Surrogate-model predictions

Task: estimate the ML-predicted r2SCAN+rVV10 result for Sr(0001) [P6$_{3}$/mmc] on a Nb$_{3}$Te(110) [Pm$\bar{3}$n] substrate.
Answer: work of separation W$_{sep}$ 1.81 J m⁻²

Q: What does ML-predicted r2SCAN+rVV10 give for Pm-3m BaNbO3(100) on Fm-3m NdN(100) (remark: this method failed a lab check: work of separation)?
A: The work of separation W$_{sep}$ is 1.85 J m⁻².

Q: What does ML-predicted r2SCAN+rVV10 give for InP(111)B [F$\bar{4}$3m] on a CdS(0001)A [P6$_{3}$mc] substrate?
A: The work of separation W$_{sep}$ is 2.02 J m⁻².

Q: What does ML-predicted r2SCAN+rVV10 give for Rh(001) on B-ended YB2(0001) (aluminium diboride structure) (remark: this method has passed no lab check, and failed one on pairs that react)?
A: The work of separation W$_{sep}$ is 6.26 J m⁻².

Task: estimate the ML-predicted r2SCAN+rVV10 result for Pm-3m ZrRu(111) on Fm-3m LiF(100) (remark: this method failed a lab check: work of separation).
Answer: work of separation W$_{sep}$ 0.64 J m⁻²

Task: estimate the ML-predicted r2SCAN+rVV10 result for Rb$_{2}$TeCl$_{6}$(110) [Fm$\bar{3}$m] on a Cs$_{2}$PbCl$_{6}$(110) [Fm$\bar{3}$m] substrate.
Answer: work of separation W$_{sep}$ 0.31 J m⁻²

Q: What does ML-predicted r2SCAN+rVV10 give for TiC(100) [Fm$\bar{3}$m] on a ZrSi$_{2}$(001) [Cmcm] substrate?
A: The work of separation W$_{sep}$ is 2.53 J m⁻².

Q: What does ML-predicted r2SCAN+rVV10 give for Ru$_{5}$Si$_{3}$(010) [Pbam] on a WC(10$\bar{1}$1) [P$\bar{6}$m2] substrate?
A: The work of separation W$_{sep}$ is 4.86 J m⁻².

Q: What does ML-predicted r2SCAN+rVV10 give for MnPd(110) [P4/mmm] on an IrGe(001) [Pnma] substrate?
A: The work of separation W$_{sep}$ is 2.86 J m⁻².

Task: estimate the ML-predicted r2SCAN+rVV10 result for P63/mcm Hf5Si3(10-10) on F-43m BeTe(100) (remark: this method failed a lab check: work of separation).
Answer: work of separation W$_{sep}$ 2.31 J m⁻²

Task: estimate the ML-predicted r2SCAN+rVV10 result for NbB$_{2}$(0001) [P6/mmm] on a KYS$_{2}$(0001) [R$\bar{3}$m] substrate (remark: this method failed a lab check: work of separation).
Answer: work of separation W$_{sep}$ 0.47 J m⁻²

Q: What does ML-predicted r2SCAN+rVV10 give for TaNi$_{3}$(100) [Pmmn] on an Ag(111) [Fm$\bar{3}$m] substrate?
A: The work of separation W$_{sep}$ is 2.99 J m⁻².

Q: What does ML-predicted r2SCAN+rVV10 give for I4/mmm NbGa3(101) on Pm-3m CoAl(110)?
A: The work of separation W$_{sep}$ is 3.41 J m⁻².

Q: What does ML-predicted r2SCAN+rVV10 give for MgAu(111) [Pm$\bar{3}$m] on a GaAs(111)A [F$\bar{4}$3m] substrate (remark: this method failed a lab check: work of separation)?
A: The work of separation W$_{sep}$ is 1.58 J m⁻².

Task: estimate the ML-predicted r2SCAN+rVV10 result for Sm$_{2}$O$_{2}$S(01$\bar{1}$1) [P$\bar{3}$m1] on a BP(110) [F$\bar{4}$3m] substrate.
Answer: work of separation W$_{sep}$ 0.91 J m⁻²

Task: estimate the ML-predicted r2SCAN+rVV10 result for BiVO$_{4}$(010) [Pbcn] on a HfO$_{2}$(001) [P4$_{2}$/nmc] substrate.
Answer: work of separation W$_{sep}$ 1.5 J m⁻²

Task: estimate the ML-predicted r2SCAN+rVV10 result for TaB$_{2}$(0001) [P6/mmm] on a Mn$_{2}$Au(110) [I4/mmm] substrate.
Answer: work of separation W$_{sep}$ 4 J m⁻²

Q: What does ML-predicted r2SCAN+rVV10 give for MoB$_{2}$(10$\bar{1}$4) [R$\bar{3}$m] on a NdHg(100) [Pm$\bar{3}$m] substrate?
A: The work of separation W$_{sep}$ is 3.01 J m⁻².

Q: What does ML-predicted r2SCAN+rVV10 give for Pnnm Ti2Se(100) on P63/mmc Zr2InN(10-10)?
A: The work of separation W$_{sep}$ is 2.5 J m⁻².

Task: estimate the ML-predicted r2SCAN+rVV10 result for Fm-3m ZrO2(110) on P63mc AlN(11-20).
Answer: work of separation W$_{sep}$ 2.1 J m⁻²

Q: What does ML-predicted r2SCAN+rVV10 give for NbGe$_{2}$(0001) [P6$_{2}$22] on a Li$_{2}$CeP$_{2}$(0001) [P$\bar{3}$m1] substrate (remark: this method failed a lab check: work of separation)?
A: The work of separation W$_{sep}$ is 1.13 J m⁻².

Q: What does ML-predicted r2SCAN+rVV10 give for GeO$_{2}$(110) [P4$_{2}$/mnm] on a CuAlTe$_{2}$(001) [I$\bar{4}$2d] substrate?
A: The work of separation W$_{sep}$ is 1.4 J m⁻².

Q: What does ML-predicted r2SCAN+rVV10 give for InGaO$_{3}$(0001) [P6$_{3}$/mmc] on an Ag$_{2}$SiS$_{3}$(10$\bar{1}$) [P2$_{1}$/c] substrate?
A: The work of separation W$_{sep}$ is 0.61 J m⁻².

Q: What does ML-predicted r2SCAN+rVV10 give for Pr$_{2}$O$_{2}$Se(0001) [P$\bar{3}$m1] on a RbBr(100) [Fm$\bar{3}$m] substrate?
A: The work of separation W$_{sep}$ is 0.28 J m⁻².